Surrogate-model predictions

I4/m Hf5Te4(110) on P63/mmc La(0001); estimated r²SCAN+rVV10; interfacial work of separation: 1.56 J m⁻²
D019 Ti3Al(0001)/hexagonal K3P(10-10) stack; estimated r²SCAN+rVV10 (remark: this method failed a lab check: work of separation); interfacial work of separation: 0.79 J m⁻²